| Compound | Functional | Remark | Work of separation [J/m²] |
|---|---|---|---|
| P63/mmc BaAgP(10-10) on P21/m ZrS3(001) | ML-r2SCAN+rVV10 | this method failed a lab check | 0.5 |
| Ni₃Sn₄(100)/Sr₃V₂O₈(01-12) junction, lattice match 2 | ML-r2SCAN+rVV10 | this method failed a lab check | 1.0 |
| Nb₂GaC(0001)/Pd₇Se₄(110) junction | ML-r2SCAN+rVV10 | this method failed a lab check | 4.1 |
| NbAs(001)/NdOBr(001) junction | ML-r2SCAN+rVV10 | this method failed a lab check | 0.8 |